Output of a DFT surrogate for real and hypothetical materials (not calculations):

Compound, Theory, Remark, Estimated Tauc gap [eV]
glassy Si₀.₄₅Ca₀.₃₁Zr₀.₂₄O₁.₆₉, ML-r²SCAN with HSE06's shift, a learned potential made the glass; this method failed a lab check, 5.75
glassy Si₀.₇₈Mg₀.₁₉Sc₀.₀₃O₁.₈, ML-r²SCAN with HSE06's shift, a learned potential made the glass; this method failed a lab check, 6.52
glassy La₀.₇₄Sc₀.₂₆O₁.₅, ML-r²SCAN with HSE06's shift, a learned potential made the glass; this method failed a lab check, 5.03
amorphous As20Ge7Sb2Te71, ML-r²SCAN with HSE06's shift, a learned potential made the glass; this method failed a lab check, 0.63
glassy Se₀.₇₅Ge₀.₁Te₀.₁S₀.₀₅, ML-r²SCAN with HSE06's shift, a learned potential made the glass; this method failed a lab check, 1.37
"glassy silicon aluminum oxynitride (Al/(Si+Al) = 0.24, N/(N+O) = 0.39)", ML-r²SCAN with HSE06's shift, a learned potential made the glass; this method failed a lab check, 5.41
"glassy lanthanum aluminum scandium oxynitride (Al/(La+Al+Sc) = 0.31, Sc/(La+Al+Sc) = 0.27, N/(N+O) = 0.5)", ML-r²SCAN with HSE06's shift, a learned potential made the glass; this method failed a lab check, 3.24
amorphous Sb30Si20Te21Se29, ML-r²SCAN with HSE06's shift, a learned potential made the glass; this method failed a lab check, 0.95